# Values estimated by a neural network for materials that may not exist (not simulated directly)

Task: estimate the ML-r2SCAN result for the a-SiO2/a-HfO2 heterostructure with a ternary oxide interlayer of 75 cation% In and 25 cation% Sr (remark: a learned potential made the glass; this method failed a lab check; the HfO2 is largely crystalline).
Answer: change in threshold voltage -0.51 V

Q: What does ML-r2SCAN give for a (111)-oriented PtCu3Ho3Si2 surface (Pnma)?
A: The vacuum work function is 3.4 eV.

Q: What does ML-r2SCAN+rVV10 give for C8H20N22O6 (P63mc)?
A: The estimated Eg is 2.1 eV.

Task: estimate the ML-r2SCAN+U result for HfCdGeO5 (C2/c).
Answer: E_f -2.5 eV/atom